ML-r2SCAN+rVV10 with HSE06 band edges gives the NiTe$_2$/WSi$_2$N$_4$ monolayer junction (remark: this method failed a lab check) an electron Schottky barrier of 1.59 eV.

ML-r2SCAN+rVV10 with HSE06 band edges predicts that the Pt$_3$Sn(111)/phosphorene monolayer junction (remark: this method failed a lab check) has an electron Schottky barrier of 0.44 eV.

ML-r2SCAN+rVV10 with HSE06 band edges gives the Ti$_3$C$_2$Cl$_2$/WS$_2$ monolayer junction (remark: this method failed a lab check) an electron Schottky barrier of 0.83 eV.

ML-r2SCAN+rVV10 with HSE06 band edges predicts that the Ir(111)/WSSe monolayer (S side down) junction (remark: this method failed a lab check) has an electron Schottky barrier of 0.75 eV.

ML-r2SCAN+rVV10 with HSE06 band edges predicts that the NbSe$_2$/HfS$_2$ monolayer junction (remark: this method failed a lab check) has an electron Schottky barrier of 0.83 eV.

ML-r2SCAN+rVV10 with HSE06 band edges gives the TiSe$_2$/MoSSe monolayer (S side down) junction (remark: this method failed a lab check) an electron Schottky barrier of 1.03 eV.

ML-r2SCAN+rVV10 with HSE06 band edges gives the Al(110)/BiOBr monolayer junction (remark: this method failed a lab check) an electron Schottky barrier of -0.51 eV.

ML-r2SCAN+rVV10 with HSE06 band edges gives the Fe(110)/TiS$_3$ monolayer junction (remark: this method failed a lab check) an electron Schottky barrier of 0.06 eV.

ML-r2SCAN+rVV10 with HSE06 band edges predicts that the Cu$_3$Au(111)/SnS$_2$ monolayer junction (remark: this method failed a lab check) has an electron Schottky barrier of 0.18 eV.

ML-r2SCAN+rVV10 with HSE06 band edges predicts that monolayer ZrS3 on MoSi2(110) (remark: this method failed a lab check) has an electron Schottky barrier of 0.10 eV.

ML-r2SCAN+rVV10 with HSE06 band edges gives the Td-WTe$_2$/SnS monolayer junction (remark: this method failed a lab check) an electron Schottky barrier of 1.59 eV.

ML-r2SCAN+rVV10 with HSE06 band edges predicts that the TiN(110)/WS$_2$ monolayer junction (remark: this method failed a lab check) has an electron Schottky barrier of 0.32 eV.

ML-r2SCAN+rVV10 with HSE06 band edges predicts that the VN(100)/BiOI monolayer junction (remark: this method failed a lab check) has an electron Schottky barrier of -0.51 eV.

ML-r2SCAN+rVV10 with HSE06 band edges gives the Td-WTe$_2$/BiOBr monolayer junction (remark: this method failed a lab check) an electron Schottky barrier of -0.16 eV.

ML-r2SCAN+rVV10 with HSE06 band edges gives the Al(110)/GeS monolayer junction (remark: this method failed a lab check) an electron Schottky barrier of 0.88 eV.

ML-r2SCAN+rVV10 with HSE06 band edges predicts that the Cu(100)/TiS$_3$ monolayer junction (remark: this method failed a lab check) has an electron Schottky barrier of 0.20 eV.